Calculated results with some random noise added

With approximate HSE06, we obtain for the first-neighbour pair formed by Mg on the Hf sublattice and one Sc atom in place of a host Hf atom in monoclinic HfO2 (remark: the host may rearrange around Mg_Hf–Sc_Hf(+2); the host may rearrange around Mg_Hf–Sc_Hf(+1)) a thermodynamic +2/+1 level above the valence band of 0.63 eV.